Surrogate-model predictions

ML-r2SCAN+rVV10 run on amorphous La oxynitride with 45% N (remark: a learned potential made the glass) finished: elastic modulus = 64 GPa
ML-r2SCAN+rVV10 run on vanadium boride (VB) (Cmcm, No. 63), (111) surface plane finished: surface energy = 3.8 J m-2
ML-r2SCAN+rVV10 run on Cd(0001) contact to ML PtTe2 finished: ideal work of separation (unrelaxed) = 0.6 J m-2
ML-HSE06 + SOC run on Al0.1875In0.8125P/GaSb0.1875As0.8125 interface on a (110) Al0.375Ga0.625P substrate (remark: this method failed a lab check) finished: valence band offset of the first layer with respect to the second layer = -0.8 eV
ML-DFT-r2SCAN run on TaV (Imma) finished: resistivity ρ at 300 K = 60 micro-ohm cm
ML-r2SCAN+rVV10 run on Bi2Ho2NPY2 (R3m, No. 160) finished: intraband plasma frequency = 2.2 eV
ML-DFT-PBEsol run on Mg3NaZn4 intermetallic (I4/mmm, No. 139) finished: resistivity ρ at 300 K = 8 micro-ohm cm
ML-DFT-r2SCAN run on Sc6NbAl16Ir intermetallic (P63, No. 173) finished: formation energy per atom = -0.5 eV atom⁻¹
ML-DFT-r2SCAN run on scheelite GeHfO4, neutral Hf monovacancy (VHf), hafnium chemical potential at its upper limit finished: E_form = 16.5 eV
ML-DFT-r2SCAN run on titanium cobalt antimonide (TiCoSb) (F-43m, No. 216) finished: average LTC at room temperature excluding isotope scattering, from r2SCAN Boltzmann transport calculations = 27 W m⁻¹ K⁻¹
ML-DFT-r2SCAN run on CuGaMn2O6 (C2/c), (111) surface finished: surface energy = 0.8 J m-2
ML-DFT-HSE06 run on Li7F8 (C2) finished: estimated electronic band gap = 5.0 eV